Estimates, from a fitted model

# ML-estimated linear thermal expansion coefficient [10⁻⁶/K]; ML-estimated volume per atom [Å³]; ML-estimated Debye temperature θ_D [K]; ML-estimated bulk modulus B [GPa]; ML-estimated enthalpy of formation from the elements [eV/atom]
BaGa2GeO6, 7.9 13.54 430 105 -2.4
Ge3Bi2.36Y1.64O12, 6.9 14.02 360 91 -2.2
BrCl, 50.4 30.6 130 7.5 -0.12
Fe0.36Co1.64N0.658C0.262, 11.5 9.70 410 208 -0.02
HInAs4O12, 10.2 12.78 360 48.9 -1.5
CsErMo2S8 (Pccm, orthorhombic), 19.5 27.0 180 20.3 -1.0
KLa1.8Mn0.2O4, 13.1 16.96 330 78 -3.1
GeAl2O5, 7.3 10.66 720 155 -2.9